Learned estimates of DFT results (not calculations).

At the ML-r2SCAN+rVV10 level, orthorhombic BaCu2S2(001) on a tetragonal SnO2(100) substrate (remark: this method failed a lab check) shows a work of separation of 1.16 J/m².

According to ML-r2SCAN+rVV10, NbN(100)/1L-WS2 has a unrelaxed work of separation of 1.01 J/m².

According to ML-DD-RSH-CAM, the H interstitial (H_i) in ordered Sn0.25Ge0.75O2 (Immm) (remark: further charges may be stable) has a transition level above valence band (+1/0) of 4.60 eV.

According to ML-r2SCAN+rVV10, Ag(110)/1L-WSSe (S side down) has a unrelaxed work of separation of 0.73 J/m².

According to ML-DFT-r2SCAN, Y5In2Bi (I4/mcm) has a formation energy of -0.65 eV/atom.

At the ML-r2SCAN+rVV10 level, Zr(0001) on top of LiF(001) (remark: this method failed a lab check) shows a work of separation of 0.45 J/m².

According to ML-DFT-r2SCAN, the (100) surface plane of MgTi2Pt2 (P4/mbm) has a work function of 4.09 eV.

According to ML-r2SCAN+rVV10 with HSE06 band edges, P6/mmm NdGa2(10-12) on F-43m CdS(100) (remark: this method failed a lab check; 4f levels left out) has an electron barrier of 0.22 eV.